According to ML-r2SCAN+U, monoclinic Sr2CrSnO6 (space group C2/m, monoclinic) has an estimated least direct gap of 0.63 eV. According to ML-r²SCAN, tetragonal YPtCr4S8 (space group P-4, tetragonal) has an interband ε2 (1.25 eV) of 3.57. According to ML-r2SCAN+U and HSE06, WB2O4 (space group C2/c) has an ionic permittivity of 3.44. At the ML-r²SCAN level, YNi4Pt (space group Cmmm) shows a sunlight absorbed by an opaque piece of 35.1 %. According to ML-r²SCAN, orthorhombic Ca6Na(CN2)2N3 (space group P21212, orthorhombic) has a highest longitudinal phonon frequency at gamma of 2129 cm-1. At the ML-r²SCAN level, orthorhombic Y3Ni6Zn5 (space group Immm, orthorhombic) shows an interband ε2 (1.5 eV) of 26.6. At the ML-r²SCAN level, trigonal Zn2FeV5B2 (space group P-31m, trigonal) shows a magnetisation of 0.013 T. According to ML-r²SCAN, tetragonal Ca14ScAl (space group P4/mmm, tetragonal) has an interband ε2 (0.75 eV) of 44.4. At the ML-r²SCAN level, Hf3Cr5Ag5Ru2O20 (space group Imma) (at 300 K) shows a lattice thermal conductivity (c) of 2.61 W/(m K). According to ML-r²SCAN, NiRhAgSn (space group F-43m) has an interband ε2 (1.5 eV) of 15.8. According to ML-r2SCAN+rVV10, monoclinic Y6P5 (space group C2/m, monoclinic) has a lowest plasma frequency of 2.45 eV. According to ML-r²SCAN, trigonal NaVTiO6 (space group P-31c, trigonal) has a hole density of states mass of 8.4 m_e. According to ML-r²SCAN, rhombohedral ordered Hf0.5Ti0.5Pt3 (space group R3c, rhombohedral) has an estimated band gap with spin-orbit coupling of 0.00 eV. According to ML-r²SCAN, rhombohedral Sc4IrCu2P (space group R-3m, rhombohedral) has a transverse sound speed of 2.76 km/s. At the ML-GGA-PBEsol level, cubic VCo6Ga (space group Fm-3m, cubic) shows a largest atomic moment of 0.70 μB. According to ML-r2SCAN+rVV10, hexagonal Ca2In2Bi2Pd7 (space group P63mc, hexagonal) has a lowest plasma frequency of 2.67 eV. According to ML-r2SCAN+rVV10, orthorhombic Rb5Ce4Tl15O16 (space group Cmcm, orthorhombic) has a density of 7.81 g/cm³. At the ML-r2SCAN+rVV10 level, the rock salt-structured lithium fluoride (110)–antimony(0001) interface shows a spacing of 3.13 Å. At the ML-r²SCAN level, monoclinic LiYbW2O8 (space group P2/c, monoclinic) shows a distance to the next valence band of 0.003 eV. At the ML-r2SCAN + spin-orbit coupling level, triclinic Ca5H6ClBr3Se2 (space group P-1, triclinic) shows a conduction spin splitting coefficient α of 0.0000 eV Å. According to ML-r2SCAN with HSE06 band edges, Bi on Ca's site in CaBiCuS3 (space group P21/m) (remark: further charges may be stable) has a transition level below conduction band (0/-1) of 0.33 eV. At the ML-r2SCAN+rVV10 shifted to the HSE06 gap level, (SeS2)(S12) (space group R-3m) shows a refractive index at 589 nm (along c) of 2.54. At the ML-r2SCAN shifted to the HSE06 gap level, monoclinic Na3NpS4 (space group P2/c, monoclinic) shows a Abbe number of 6.9. According to ML-HSE06 + spin-orbit coupling, In0.375Al0.25Ga0.375As/AlAs on Ge(001) has an estimated second layer's gap of 1.93 eV.